Approximate values from a learned model for possibly hypothetical materials (not calculations)

SrPd(PSe₄)₂ (P3̄, trigonal) by ML-r2SCAN => elastic stiffness constant C33 59 GPa
AcTe₃ (Cmcm, orthorhombic) by ML-r2SCAN+rVV10 => elastic stiffness constant C33 86 GPa
AlCdAg₆BiTe₃Se₄ (P1̄, triclinic) by ML-r2SCAN+rVV10 => elastic stiffness constant C33 60 GPa
Ni2Mn3Ti(SrO4)6 (P1) by ML-r2SCAN+U => elastic stiffness constant C33 151 GPa
Sr₂ScN₄Pt₃ (C2/m, monoclinic) by ML-r2SCAN => elastic stiffness constant C33 191 GPa
BaMgAgPb₂ (Imm2, orthorhombic) by ML-r2SCAN => elastic stiffness constant C33 66 GPa
AsIrF₈ (P2₁/m, monoclinic) by ML-r2SCAN+rVV10 => elastic stiffness constant C33 44 GPa
Sr₂Sb₂O₂Se₃ (C2/m, monoclinic) by ML-r2SCAN+rVV10 => elastic stiffness constant C33 69 GPa
Rh₆GeAs₂ (P6̄2m, hexagonal) by ML-r2SCAN => elastic stiffness constant C33 251 GPa
Zr₂Te₃ (P2₁/m, monoclinic) by ML-r2SCAN => elastic stiffness constant C33 88 GPa
Ni3AuF8 (P-1) by ML-r2SCAN => elastic stiffness constant C33 117 GPa
Hf₆MnNb₂ (P6̄2m, hexagonal) by ML-r2SCAN => elastic stiffness constant C33 162 GPa
ZnGa₂Se₄ (I4̄, tetragonal) by ML-r2SCAN+rVV10 => elastic stiffness constant C33 70 GPa
Ca₂PaGa₁₃Bi₃Au₂ (Cm, monoclinic) by ML-r2SCAN => elastic stiffness constant C33 90 GPa
Nb8Cu (P3m1) by ML-r2SCAN => elastic stiffness constant C33 229 GPa
MgRuGe (I4/mmm, tetragonal) by ML-r2SCAN => elastic stiffness constant C33 167 GPa
Ga4GeTe4S6 (R-3m) by ML-r2SCAN+rVV10 => elastic stiffness constant C33 40 GPa
BiIrO₄ (C2/c, monoclinic) by ML-r2SCAN => elastic stiffness constant C33 209 GPa
La₄AlGa₈Ni₆Ge (P3m1, trigonal) by ML-r2SCAN => elastic stiffness constant C33 144 GPa
Zn8Cd4Se9S3 (Cc) by ML-r2SCAN+rVV10 and r2SCAN => elastic stiffness constant C33 101 GPa
CaSn₃S₄ (I4/mmm, tetragonal) by ML-r2SCAN+rVV10 => elastic stiffness constant C33 133 GPa
PdAu6Ga (I4/mmm) by ML-r2SCAN => elastic stiffness constant C33 171 GPa
HfTaNb₄ (C2/m, monoclinic) by ML-r2SCAN => elastic stiffness constant C33 211 GPa
Al₂TeS₄ (I4/m, tetragonal) by ML-r2SCAN => elastic stiffness constant C33 98 GPa